# Surrogate-model predictions (not simulated directly)

Within ML-r²SCAN+rVV10, a-Hf0.5Ta0.31La0.19O2.06 (remark: a learned potential made the glass) is found to have a mass density ρm of 8.37 g cm⁻³. a-Ga0.53Hf0.33Al0.14O1.665 was studied in ML-r²SCAN+rVV10 (remark: a learned potential made the glass), where its mass density ρm equals 6.54 g cm⁻³. Within ML-r²SCAN+rVV10, amorphous Si81P11Lu8 oxide (remark: a learned potential made the glass) is found to have a mass density ρm of 2.66 g cm⁻³. Within ML-r²SCAN+rVV10, amorphous Ta41Zn31Al28 oxide (remark: a learned potential made the glass) is found to have a mass density ρm of 6.31 g cm⁻³. Within ML-r²SCAN+rVV10, a-Hf0.28In0.29Sn0.23Ta0.2O1.955 (remark: a learned potential made the glass) is found to have a mass density ρm of 7.80 g cm⁻³. Within ML-r²SCAN+rVV10, a-Ge0.15Te0.3S0.55 (remark: a learned potential made the glass) is found to have a mass density ρm of 3.71 g cm⁻³. a-In0.63Hf0.22Zr0.15O1.685 was studied in ML-r²SCAN+rVV10 (remark: a learned potential made the glass), where its mass density ρm equals 7.24 g cm⁻³. Within ML-r2SCAN, amorphous Fe88Y5Co3B4 (remark: a learned potential made the glass) is found to have a mass density ρm of 7.32 g cm⁻³.